# Neural-network predictions for real and hypothetical materials

[ML-r2SCAN+rVV10] CsCa2Br5 [Cmmm, orthorhombic], (0 1 0) slab: surface energy = 0.21 J/m2
[ML-r2SCAN] NaSiBO4 [P6_3, hexagonal], (11-20) slab: surface energy = 1.16 J/m2
[ML-r2SCAN] Mg15Hf16OsN32 [Pmm2, orthorhombic], (1 0 0) slab: surface energy = 1.46 J/m2
[ML-r2SCAN] Zn2Si9AgIr3 [Amm2], (011) surface: surface energy = 1.24 J/m2